Estimates for ideal, clean interfaces

Task: estimate the surrogate r2SCAN+rVV10 result for Pnma IrGe(001) on Im-3m Li(110).
Answer: W_sep 2.6 J/m^2

Q: What does surrogate r2SCAN+rVV10 give for magnesium oxide (100) [Fm-3m] on a barium chloride (100) [Pnma] substrate?
A: The W_sep is 0.3 J/m^2.

Task: estimate the surrogate r2SCAN+rVV10 result for cobalt monosilicide (110) [P2_13] on a sodium bromide (100) [Fm-3m] substrate (remark: this method failed a lab check: work of separation).
Answer: W_sep 0.4 J/m^2

Task: estimate the surrogate r2SCAN+rVV10 result for zinc sulfide (110) [F-43m] on a sodium magnesium fluoride (010) [Pnma] substrate.
Answer: W_sep 0.6 J/m^2

Task: estimate the surrogate r2SCAN+rVV10 result for cobalt aluminide (110) [Pm-3m] on an Ag2BaSnS4(001) [I222] substrate (remark: this method failed a lab check: work of separation).
Answer: W_sep 1.5 J/m^2

Q: What does surrogate r2SCAN+rVV10 give for indium(110) [I4/mmm] on a neodymium nitride (100) [Fm-3m] substrate (remark: this method failed a lab check: work of separation)?
A: The W_sep is 0.8 J/m^2.

Task: estimate the surrogate r2SCAN+rVV10 result for LuIr2(110) [Fd-3m] on a Gd3NbO7(100) [Cmcm] substrate (remark: this method failed a lab check: work of separation).
Answer: W_sep 2.4 J/m^2

Q: What does surrogate r2SCAN+rVV10 give for tantalum diarsenide (10-1) [C2/m] on a Pt2Ge(10-10) [P-62m] substrate?
A: The W_sep is 2 J/m^2.

Q: What does surrogate r2SCAN+rVV10 give for rubidium bromide (110) [Fm-3m] on a sodium lutetium sulfide (0001) [R-3m] substrate?
A: The W_sep is 0.7 J/m^2.

Q: What does surrogate r2SCAN+rVV10 give for rhodium monotelluride (10-11) [P6_3/mmc] on a mercuric fluoride (100) [Fm-3m] substrate (remark: this method failed a lab check: work of separation)?
A: The W_sep is 1.2 J/m^2.

Task: estimate the surrogate r2SCAN+rVV10 result for Cu3Au(100) [Pm-3m] on a zirconium monogermanide (110) [Pnma] substrate.
Answer: W_sep 2.9 J/m^2

Task: estimate the surrogate r2SCAN+rVV10 result for LaCd(111) [Pm-3m] on a platinum diselenide (0001) [P-3m1] substrate.
Answer: W_sep 2.3 J/m^2

Q: What does surrogate r2SCAN+rVV10 give for titanium diboride (0001) [P6/mmm] on a copper disulfide (110) [Pa-3] substrate?
A: The W_sep is 5.2 J/m^2.

Q: What does surrogate r2SCAN+rVV10 give for cobalt digermanide (110) [Cmce] on a tungsten mononitride (10-10) [P-6m2] substrate?
A: The W_sep is 1.8 J/m^2.

Q: What does surrogate r2SCAN+rVV10 give for HfW2(100) [Fd-3m] on a zinc metatitanate (10-14) [R-3] substrate (remark: this method failed a lab check: work of separation)?
A: The W_sep is 2.8 J/m^2.

Task: estimate the surrogate r2SCAN+rVV10 result for diplatinum silicide (112) [I4/mmm] on a ThRh3(110) [Pm-3m] substrate.
Answer: W_sep 4.3 J/m^2

Task: estimate the surrogate r2SCAN+rVV10 result for Fm-3m Ca(110) on I4/m Zr5Te4(100).
Answer: W_sep 1.1 J/m^2

Task: estimate the surrogate r2SCAN+rVV10 result for Gd2BiO2(001) [I4/mmm] on a scandium monosilicide (111) [Cmcm] substrate.
Answer: W_sep 1.8 J/m^2

Q: What does surrogate r2SCAN+rVV10 give for aluminum(111) [Fm-3m] on a magnesium tungstate (010) [P2/c] substrate (remark: this method failed a lab check: work of separation)?
A: The W_sep is 0.6 J/m^2.

Task: estimate the surrogate r2SCAN+rVV10 result for CuAu(001) [P4/mmm] on a copper aluminum oxide (01-12) [R-3m] substrate (remark: this method failed a lab check: work of separation).
Answer: W_sep 1.4 J/m^2

Task: estimate the surrogate r2SCAN+rVV10 result for the copper(111)/monoclinic tungsten trioxide-type tungsten trioxide (−101) interface (remark: this method failed a lab check: a work of adhesion's change between two substrates).
Answer: W_sep 0.8 J/m^2

Q: What does surrogate r2SCAN+rVV10 give for Pmc21 AlGaN2(100) [wurtzite (11-20)] on I41/amd LuPO4(110)?
A: The W_sep is 1.2 J/m^2.

Task: estimate the surrogate r2SCAN+rVV10 result for zinc(10-10) [P6_3/mmc] on a barium zinc oxysulfide (110) [Cmcm] substrate (remark: this method failed a lab check: work of separation).
Answer: W_sep 1.1 J/m^2

Task: estimate the surrogate r2SCAN+rVV10 result for cadmium telluride (110) [F-43m] on an yttrium fluoride (111) [Pnma] substrate.
Answer: W_sep 0.5 J/m^2